Surrogate-model predictions

When InBi(001) on a ScSi(001) substrate is calculated with ML-predicted r2SCAN+rVV10, the W<sub>sep</sub> is 0.82 J/m².
When Os(0001) on SiC(11−20) (4H structure) is calculated with ML-predicted r2SCAN+rVV10 (remark: this method failed its lab check), the W<sub>sep</sub> is 4.22 J/m².
We ran ML-predicted r2SCAN+rVV10 on C2/m TiO(20-1) on Fm-3m PbS(100) (remark: this method failed a lab check: work of separation) and found that its W<sub>sep</sub> is 1.53 J/m².
When I4/m Nb5Te4(100) on Fm-3m PbF2(110) is calculated with ML-predicted r2SCAN+rVV10 (remark: this method failed a lab check: work of separation), the W<sub>sep</sub> is 0.2 J/m².